| compound | space group | theory | G-modulus [GPa] |
|---|---|---|---|
| Ba2Na6Sr2Mn3In7 | I4/mmm, no. 139 | ML-DFT (r2SCAN) | 16 |